A fitted model's guesses for materials that may not exist (not calculations):

Calculations on tetragonal PrCu2O4Cl [P4/mmm] with ML-r²SCAN yield a highest phonon frequency of 701 cm-1.
With ML-r²SCAN, we obtain for Ti2Rh9Pd [P4/mmm] a highest phonon frequency of 274 cm-1.
Calculations on rhombohedral potassium lanthanum sulfide [R-3m] with ML-r²SCAN+rVV10 yield a highest phonon frequency of 287 cm-1.
With ML-r²SCAN, we obtain for TaTc2Hg2C2 [P-1] a highest phonon frequency of 845 cm-1.
With ML-r²SCAN+U+rVV10, we obtain for monoclinic NH4Ge(NH3)O(PO4) [P2_1] a highest phonon frequency of 3529 cm-1.
Calculations on tetragonal Ag5(PO4)Te [P4/nmm] with ML-r²SCAN yield a highest phonon frequency of 1040 cm-1.
With ML-r²SCAN+U, we obtain for tetragonal Ni2ZrHf4O12 [P4/nbm] a highest phonon frequency of 766 cm-1.
Calculations on orthorhombic Ac2NBr2Cl [Ibam] with ML-r²SCAN+rVV10 yield a highest phonon frequency of 524 cm-1.